Predictions of a model fitted to DFT for possibly hypothetical materials (not calculations):

At the ML-r²SCAN level, BaSc5Ag6 (space group Immm) shows a CIE 1976 lightness of 70.4.
According to ML-r²SCAN, Al₂GdSe₃ (space group P6/mmm) has a CIE 1976 lightness of 56.0.